Machine-learning estimates for known or invented materials

GaP(001) with a VIr overlayer by ML-r2SCAN meta-GGA => interface energy E_int 0.97 J m-2
diamond(001) with a Ta5Si3 overlayer by ML-r2SCAN meta-GGA => interface energy E_int 4.32 J m-2